Machine-learning estimates, not calculations

Q: What does estimated r2SCAN+rVV10 give for TaSi2(0001) [P6422] grown on Er(10-11) [P63/mmc]?
A: The work of separation (WoS) is 3.3 J m-2.

Q: What does estimated r2SCAN+rVV10 give for Ta2C(01-11) [P-3m1] grown on MoP(0001) [P-6m2]?
A: The work of separation (WoS) is 5.4 J m-2.

Task: estimate the estimated r2SCAN+rVV10 result for LaZn(110) [Pm-3m] grown on CaCN2(01-12) [R-3m] (remark: this method failed a lab check: work of separation).
Answer: work of separation (WoS) 1.1 J m-2

Q: What does estimated r2SCAN+rVV10 give for MnIr(101) [P4/mmm] grown on ScRh3(100) [Pm-3m]?
A: The work of separation (WoS) is 4.6 J m-2.

Q: What does estimated r2SCAN+rVV10 give for PrMg2(110) [Fd-3m] grown on LuRh2(100) [Fd-3m]?
A: The work of separation (WoS) is 3.4 J m-2.

Q: What does estimated r2SCAN+rVV10 give for Pnna BiNbO4(110) on P-1 Te3SeO8(001)?
A: The work of separation (WoS) is 0.5 J m-2.

Q: What does estimated r2SCAN+rVV10 give for ZrW2(111) [Fd-3m] grown on MnGa(001) [P4/mmm]?
A: The work of separation (WoS) is 4.9 J m-2.

Task: estimate the estimated r2SCAN+rVV10 result for HfO2(101) [P42/nmc] grown on BaCO3(001) [Pnma].
Answer: work of separation (WoS) 0.4 J m-2

Q: What does estimated r2SCAN+rVV10 give for TaO2(100) [P42/mnm] grown on CaMg2Bi2(10-11) [P-3m1] (remark: this method failed a lab check: work of separation)?
A: The work of separation (WoS) is 0.6 J m-2.

Task: estimate the estimated r2SCAN+rVV10 result for CoAl(110) [Pm-3m] grown on MgI2(0001) [P-3m1] (remark: this method failed a lab check: work of separation).
Answer: work of separation (WoS) 0.2 J m-2

Q: What does estimated r2SCAN+rVV10 give for Ti4O5(101) [I4/m] grown on TiB2(0001) [P6/mmm]?
A: The work of separation (WoS) is 5 J m-2.

Task: estimate the estimated r2SCAN+rVV10 result for CuPd(110) on TiO2-ended SrTiO3(001) (cubic perovskite structure) (remark: this method failed a lab check: a work of adhesion's change between two substrates).
Answer: interfacial cleavage energy 1.3 J m-2

Q: What does estimated r2SCAN+rVV10 give for AgGaTe2(101) [I-42d] grown on CuRhO2(10-14) [R-3m]?
A: The work of separation (WoS) is 1.2 J m-2.

Task: estimate the estimated r2SCAN+rVV10 result for Ta2N(11-2-1) [P-31m] grown on MgF2(101) [P42/mnm] (remark: this method failed a lab check: work of separation).
Answer: work of separation (WoS) 1.2 J m-2

Task: estimate the estimated r2SCAN+rVV10 result for InGaAs2(100) [P-4m2] [zincblende (110)] grown on BaMg2Bi2(0001) [P-3m1].
Answer: work of separation (WoS) 0.8 J m-2

Task: estimate the estimated r2SCAN+rVV10 result for Sn(110) [I41/amd] grown on YCuS2(100) [Pnma] (remark: this method failed a lab check: work of separation).
Answer: work of separation (WoS) 0.6 J m-2

Q: What does estimated r2SCAN+rVV10 give for TaSb2(20-1) [C2/m] grown on InBi(102) [P4/nmm]?
A: The work of separation (WoS) is 0.8 J m-2.

Task: estimate the estimated r2SCAN+rVV10 result for I4/mmm La2O2Te(103) on R-3m RbLuSe2(10-14).
Answer: work of separation (WoS) 1 J m-2

Task: estimate the estimated r2SCAN+rVV10 result for ThSe(100) [Fm-3m] grown on TaB(001) [Cmcm].
Answer: work of separation (WoS) 3.1 J m-2

Q: What does estimated r2SCAN+rVV10 give for TaN(100) [Fm-3m] grown on HfSi2(010) [Cmcm]?
A: The work of separation (WoS) is 2.7 J m-2.

Task: estimate the estimated r2SCAN+rVV10 result for LiGa(110) [Fd-3m] grown on MgSe2(100) [Pa-3] (remark: this method failed a lab check: work of separation).
Answer: work of separation (WoS) 1.6 J m-2

Q: What does estimated r2SCAN+rVV10 give for NiAl(110) on a MoO2(−101) (tugarinovite type) substrate (remark: this method has passed no lab check, and failed one on pairs that react)?
A: The interfacial cleavage energy is 1.8 J m-2.

Q: What does estimated r2SCAN+rVV10 give for Pmmn TaNi3(010) on P63/mmc GaS(0001) (remark: this method failed a lab check: work of separation)?
A: The work of separation (WoS) is 1.7 J m-2.

Task: estimate the estimated r2SCAN+rVV10 result for MgAg(100) [Pm-3m] grown on Ba3GeO(010) [Pnma] (remark: this method failed a lab check: work of separation).
Answer: work of separation (WoS) 0.9 J m-2